Output of a DFT surrogate for real and hypothetical materials (not first-principles results)

* ScCo2 on ZnO(0001): ML-r²SCAN with HSE06 band edges (remark: this method failed a lab check) Schottky barrier to the conduction band -0.62 eV
* Zr$_6$FeAl$_2$/InGaP$_2$ (110) interface: ML-r²SCAN with HSE06 band edges (remark: this method failed a lab check) Schottky barrier to the conduction band 0.75 eV